{"formula": "hexagonal Ga₅Er₄Ag", "sg": "P-6m2", "xc": "ML-r2SCAN", "shear modulus μ [GPa]": 46.6}
{"formula": "orthorhombic lanthanum monoantimonide (LaSb)", "sg": "Cmcm", "case": "(100) facet", "xc": "ML-RPBE", "WF [eV]": 3.66}